crystal; symmetry; system; theory; remark; result
FeBe4Ge; F-43m; (310) surface; ML-r2SCAN; -; specific surface energy 1.7 J/m^2
LiRa2IO6; Fm-3m; W(Ra) defect; ML-HSE06; further charges may be stable; (+/0) CTL above the VBM 3.0 eV
amorphous Ge0.26As0.31Te0.26Se0.17; -; -; ML-r2SCAN; a learned potential made the glass; zero-frequency dielectric constant 18
HoTe(100) grown on RuB2(100); -; -; ML-r2SCAN+rVV10; this method failed a lab check; ideal work of separation 2.1 J/m^2
film of largely disordered LaPd on amorphous HfO2; -; -; ML-r2SCAN; a learned potential made the glass; unrelaxed work of adhesion 3.3 J/m^2
barium gallate; Pmmn; -; ML-r2SCAN+U and HSE06; -; static k value 13
La2Bi2Tc3O12; I4/mmm; -; ML-HSE06; without LO-TO splitting; highest-frequency Γ mode without LO–TO splitting 753 cm⁻¹
film of NiPb on amorphous Al2O3; -; -; ML-r2SCAN; a learned potential made the glass; unrelaxed work of adhesion 0.2 J/m^2
Ca6Au2P; P2_1/c; -; ML-r2SCAN; -; compression modulus 32 GPa
HfMnNb2O8; C2/m; -; ML-r2SCAN+U; -; elastic shear modulus 68 GPa
InAsS3; Cmc2_1; -; ML-rev-vdW-DF2; -; predicted E_gap 0.9 eV
YScO2Se; P2_1/m; F(O) defect; ML-r2SCAN with HSE06 band edges; further charges may be stable; (+/0) CTL above the VBM 3.0 eV
monolayer PdSe2 on Re(0001); -; -; ML-r2SCAN+rVV10; -; rigid work of separation 4.0 J/m^2
MgHfY2Se4; P321; -; ML-r2SCAN; -; plasma frequency ω_p 2.2 eV
Sr2ZrTiN4; P4mm; -; ML-r2SCAN; without LO-TO splitting; highest-frequency Γ mode without LO–TO splitting 801 cm⁻¹
Ag2Ti4O9; C2/m; vanadium atom occupying a Ti lattice site; ML-HSE06; further charges may be stable; (0/−) CTL above the VBM 1.9 eV